Compound	Space group	Case	Theory	Remark	Result
Ca2Cu3	R-3m	(10-17) slab	ML-r2SCAN+rVV10	-	surface energy γ 0.82 J m⁻²
amorphous silicon magnesium oxynitride (Mg/(Si+Mg) = 0.24, N/(N+O) = 0.37)	-	-	ML-HSE06	a learned potential made the glass	estimated electronic band gap taking tail states into account 4.37 eV
amorphous W57Co37Si6	-	-	ML-r2SCAN	a learned potential made the glass	dens. 15.57 g/cm3
O6RhSr2Ta	I4/m	Cl_O defect	ML-r2SCAN with HSE06 band edges	further charges may be stable	ε(+/0) − Ev 2.34 eV
Au(111) bonded to zabuyelite-type Li2CO3(001)	-	-	ML-r2SCAN+rVV10 with HSE06 band edges	-	ΦBn 4.66 eV
Sc2Sn3Y3	P63/mcm	-	ML-r2SCAN	-	formation enthalpy -0.82 eV per atom
monolayer BiOBr on Cd(10-10)	-	-	ML-r2SCAN+rVV10 with HSE06 band edges	this method failed a lab check	ΦBn -0.39 eV
KN5Ti2W2	R-3m	-	ML-r2SCAN	-	modulus of rigidity 136 GPa